Estimates, from a fitted model

For each compound: ML-estimated Poisson's ratio; ML-estimated polycrystalline bulk modulus [GPa]
HoVS4 = 0.31 61
V0.1Si0.9O2 = 0.19 60
K2CoBr2Cl2 = 0.30 17.1
Ho2LaO7Ta = 0.26 146
Sr2TiSiO6 = 0.25 180
Yb4IZn = 0.23 28.1
ZrFe9Ge4 = 0.31 154
CuInHgS3 = 0.35 62